Values estimated by a neural network for known or invented materials (not first-principles results):

Crystal; Space group; Theory; Widest phonon gap [cm-1]
C6H12CaCoO12; C2/c, #15; ML-r²SCAN; 1289
Ni2Sr; P-6m2; ML-r²SCAN; 10
lanthanum chromium molybdenum oxide LaCrMo2O8; P-1, #2; ML-r²SCAN; 65
RbB4O6F; C2, #5; ML-r2SCAN+rVV10; 112
cadmium aluminum sulfide Cd5Al2S8; I-4m2, #119; ML-r²SCAN; 64
TbF2Br; R-3m, #166; ML-r2SCAN+rVV10; 27
magnesium barium oxide Mg2BaO3; I4/mmm, #139; ML-r2SCAN+U; 0
Cs2LiPO4; Cmc21, #36; ML-r²SCAN; 301
strontium magnesium oxide SrMgO2; Cmcm, #63; ML-r2SCAN+U; 7
RbZr3AgSe3S6; Cc; ML-r²SCAN; 24
iron scandium oxide FeScO3; P63/mmc, #194; ML-r2SCAN+U; 1
lithium zinc fluoride Li2ZnF4; Pnma, #62; ML-r²SCAN; 0
lanthanum lead oxide La2Pb2O7; Fd-3m, #227; ML-r²SCAN; 20
Na2Sn6WS4O9; P21/c, #14; ML-r²SCAN; 60
LaGaTe3O9; P21/c, #14; ML-r²SCAN; 55
LaPO4; I41/amd; ML-r²SCAN; 318
ScAu intermetallic; Cmcm, #63; ML-r²SCAN; 10
DyV8O12; C2/c; ML-r2SCAN+U; 5
C12H14Cl2N4Pd2; P21/c; ML-r2SCAN+rVV10; 1493
AuNiO2; R-3m; ML-r²SCAN; 54
nickel indium tin oxide NiIn2SnO6; R3, #146; ML-r2SCAN+U; 26
YTa; Amm2; ML-r²SCAN; 1
BaCr5Si2WF20; P-1; ML-r2SCAN+U+rVV10; 67
potassium protactinium fluoride K2PaF7; Pbam, #55; ML-r²SCAN; 24